Neural-network predictions for materials that may not exist (not first-principles results).

When La2O3 (space group #164) is calculated with ML-r²SCAN, the mean linear thermal expansion at 300 K is 11.2 ppm/K.